Machine-learning estimates, not calculations

P-6m2 InSe(0001) on I-42d CaGeN2(100) | ML-estimated r2SCAN+rVV10 | work of separation: 0.5 J/m²
tetragonal Pt2Si(100) on an orthorhombic PdSe2(001) substrate | ML-estimated r2SCAN+rVV10 (remark: this method failed a lab check: work of separation) | work of separation: 1.06 J/m²
Fddd TiGe2(111) on P63/mmc Tc(10-10) | ML-estimated r2SCAN+rVV10 | work of separation: 3.6 J/m²
orthorhombic BaMgF4(010) on a rhombohedral SmSI(0001) substrate | ML-estimated r2SCAN+rVV10 | work of separation: 0.24 J/m²
cubic YZn(100) on a hexagonal NbN(10-10) substrate | ML-estimated r2SCAN+rVV10 | work of separation: 3.16 J/m²
hexagonal Re(0001) on a cubic NaF(100) substrate | ML-estimated r2SCAN+rVV10 (remark: this method failed a lab check: work of separation) | work of separation: 0.46 J/m²
P6/mmm MgB2(10-11) on Pm-3m LaZn(110) | ML-estimated r2SCAN+rVV10 | work of separation: 2.21 J/m²
I4/mcm V5Si3(101) on Pm-3m SrMg(110) | ML-estimated r2SCAN+rVV10 | work of separation: 2.17 J/m²